These calculated values have been blurred a little, so none is exact

According to approximate HSE06, F on O's site next to Y on Hf's site in m-HfO2 has an energy of the +1/0 transition above the valence band top of 0.57 eV.

According to approximate HSE06, the nearest-neighbour configuration of Mg on the Si sublattice and the B-on-C substitution in 4H-SiC (remark: B_C–Mg_Si can rearrange into a lower defect) has a (-2/-3) level measured from the valence band maximum of 3.58 eV.